Machine-learning estimates, not calculations

At the ML-estimated r2SCAN+rVV10 level, the calcium sulfate (010) (Cmcm)/lithium zinc nitride (100) (F$\bar{4}$3m) interface shows a work per unit area to separate the interface into two free surfaces of 0.47 J m-2.

At the ML-estimated r2SCAN+rVV10 level, the dititanium oxide (10$\bar{1}$0) (P$\bar{3}$m1)/thallium(III) fluoride (010) (Pnma) interface (remark: this method failed a lab check: work of separation) shows a work per unit area to separate the interface into two free surfaces of 8.19 J m-2.

According to ML-estimated r2SCAN+rVV10, the KErTe$_2$(10$\bar{1}$4) (R$\bar{3}$m)/SiC$_2$N$_4$(110) (Pn$\bar{3}$m) interface has a work per unit area to separate the interface into two free surfaces of 0.36 J m-2.

According to ML-estimated r2SCAN+rVV10, the Y$_2$BiO$_2$(103) (I4/mmm)/Ti$_5$Te$_4$(110) (I4/m) interface has a work per unit area to separate the interface into two free surfaces of 0.77 J m-2.

According to ML-estimated r2SCAN+rVV10, the molybdenum diphosphide (021) (Cmc2$_1$)/Ba$_2$Bi$_2$O$_5$(100) (P2$_1$/c) interface (remark: this method failed a lab check: work of separation) has a work per unit area to separate the interface into two free surfaces of 1.28 J m-2.

At the ML-estimated r2SCAN+rVV10 level, the YIr$_2$(100) (Fd$\bar{3}$m)/indium(110) (I4/mmm) interface shows a work per unit area to separate the interface into two free surfaces of 2.69 J m-2.

At the ML-estimated r2SCAN+rVV10 level, Cmcm YSi(010) on Pnma Sn2S3(001) (remark: this method failed a lab check: work of separation) shows a work per unit area to separate the interface into two free surfaces of 1.6 J m-2.

According to ML-estimated r2SCAN+rVV10, yttrium(0001) on top of Ti-terminated lead titanate (100) (remark: this method failed a lab check: a work of adhesion's change between two substrates) has a reversible work per unit area to separate the interface into two free surfaces of 2.92 J m-2.

At the ML-estimated r2SCAN+rVV10 level, the diniobium carbide (100) (Pnma)/scandium monoselenide (100) (Fm$\bar{3}$m) interface shows a work per unit area to separate the interface into two free surfaces of 1.92 J m-2.

At the ML-estimated r2SCAN+rVV10 level, the Co$_2$FeAl(111) (Fm$\bar{3}$m)/thorium(111) (Fm$\bar{3}$m) interface shows a work per unit area to separate the interface into two free surfaces of 4.25 J m-2.

At the ML-estimated r2SCAN+rVV10 level, the rhenium(0001) (P6$_3$/mmc)/SrMg$_2$As$_2$(0001) (P$\bar{3}$m1) interface (remark: this method failed a lab check: work of separation) shows a work per unit area to separate the interface into two free surfaces of 2.04 J m-2.

At the ML-estimated r2SCAN+rVV10 level, the cobalt distannide (101) (I4/mcm)/lead(100) (Fm$\bar{3}$m) interface shows a work per unit area to separate the interface into two free surfaces of 0.95 J m-2.

At the ML-estimated r2SCAN+rVV10 level, the Co$_2$MnSn(111) (Fm$\bar{3}$m)/chromium dioxide (100) (P4$_2$/mnm) interface shows a work per unit area to separate the interface into two free surfaces of 2.8 J m-2.

According to ML-estimated r2SCAN+rVV10, Pmmn Ag3Sn(021) on P42/mnm TaO2(100) has a work per unit area to separate the interface into two free surfaces of 0.64 J m-2.

According to ML-estimated r2SCAN+rVV10, I-4 ZnGa2Te4(100) on Pnma SrSnO3(010) has a work per unit area to separate the interface into two free surfaces of 0.43 J m-2.

At the ML-estimated r2SCAN+rVV10 level, the ruthenium(0001) (P6$_3$/mmc)/rubidium oxide (111) (Fm$\bar{3}$m) interface (remark: this method failed a lab check: work of separation) shows a work per unit area to separate the interface into two free surfaces of 0.71 J m-2.